These calculated values have been blurred a little, so none is exact

approximate HSE06 run on wurtzite GaN, one H atom in an interstitial position immediately neighbouring the H interstitial finished: binding energy (positive if they attract) (Fermi level at the conduction band's bottom) = 0.44 eV
approximate HSE06 run on wurtzite AlN, nearest-neighbor pair of a Ca_Al substitution and B at an Al site finished: binding energy (positive if they attract) (between neutral defects) = 0.81 eV